Surrogate-model predictions

{"compound": "Im-3m W(111) on I-42d CaGeN2(001)", "method": "ML-estimated r2SCAN+rVV10", "remark": "this method failed a lab check: work of separation", "work of separation [J/m²]": 3.5}